Estimated by a model fitted to DFT

[surrogate HSE06] monoclinic HfO2 in P21/c, Be on Hf's site next to Sn on Hf's site (remark: shallow levels aren't counted): (1+/0) donor level above the valence band = 0.73 eV
[surrogate r2SCAN] ordered zinc-blende SiGe, Cr interstitial migration, net charge 0: migration barrier = 0.8 eV
[ML-r2SCAN] C in Fd-3m, Ag migration by the interstitial mechanism, diamond-cubic, charge 0: migration barrier = 1.92 eV
[estimated HSE06] ZB InP, substitutional O impurity at the P site adjacent to a substitutional Ti impurity at the In site (O_P–Ti_In): binding energy of the complex for neutral pair from neutral constituents (isolated defects minus complex) = 0.61 eV
[surrogate HSE06] ZnS in F-43m, Re migration by the interstitial mechanism, zinc-blende, charge +1: migration barrier = 1.29 eV
[ML-predicted HSE06] 4H-SiC in #186, substitutional Cl impurity at the C site adjacent to a substitutional Ni impurity at the C site (Cl_C–Ni_C) (remark: shallow levels aren't counted): (3+/2+) triple donor level above the valence band = 0.95 eV
[estimated HSE06] ceria (cerium dioxide) in Fm3̄m, #225, complex formed by silver substituting for cerium and lanthanum substituting for cerium: binding energy of the complex for Ag_Ce⁰ + La_Ce¹⁻ -> (Ag_Ce-La_Ce)¹⁻ (isolated defects minus complex) = 0.75 eV
[surrogate HSE06] α-quartz SiO₂ in #154, substitutional Hf impurity at the Si site adjacent to N in an interstitial position (Hf_Si–Nᵢ): binding energy of the complex for Fermi energy at the conduction band edge (isolated defects minus complex) = 0.6 eV